orthorhombic CoNiGe (Pnma) by ML-r2SCAN => maximum sphere-projected spin moment 1.2 μB
cubic MnGa3 (Pm-3m) by ML-r2SCAN => maximum sphere-projected spin moment 3.1 μB